Surrogate-model predictions

NaCl-type InTe(111)/rhombohedral NaHoS2(0001) interface; surrogate r2SCAN+rVV10 (remark: this method failed a lab check: work of separation); work of separation 0.67 J/m²
chalcopyrite AgAlTe2(110)/cubic CsBr(110) interface; surrogate r2SCAN+rVV10; work of separation 0.24 J/m²
tetragonal ZrS(001)/monoclinic Ta2Se3(10-1) interface; surrogate r2SCAN+rVV10; work of separation 0.48 J/m²
hexagonal Zn(0001)/tetragonal TiGa3(112) interface; surrogate r2SCAN+rVV10; work of separation 1.67 J/m²
F-43m ScPtSb(110) on Pmc21 ScAlN2(100) [wurtzite (11-20)]; surrogate r2SCAN+rVV10; work of separation 1.68 J/m²
C2/m Nb6C5(11-1) on I41/amd WB(001); surrogate r2SCAN+rVV10; work of separation 3.63 J/m²
R-3m HgIn(01-12) on Fm-3m TaC(100); surrogate r2SCAN+rVV10; work of separation 1.1 J/m²
cubic K2PdCl6(111)/tetragonal MgF2(110) interface; surrogate r2SCAN+rVV10; work of separation 0.29 J/m²
cubic LiI(110)/cubic MgTe2(110) interface; surrogate r2SCAN+rVV10; work of separation 0.41 J/m²
CsCl-type HoRh(110)/α-ZnAl2S4(110) interface; surrogate r2SCAN+rVV10 (remark: this method failed a lab check: work of separation); work of separation 1.93 J/m²
hexagonal Ti3Se4(10-10)/B2 TbZn(110) interface; surrogate r2SCAN+rVV10; work of separation 2.01 J/m²
Cmcm SrSn(111) on P-3m1 ZrS2(0001); surrogate r2SCAN+rVV10 (remark: this method failed a lab check: work of separation); work of separation 0.98 J/m²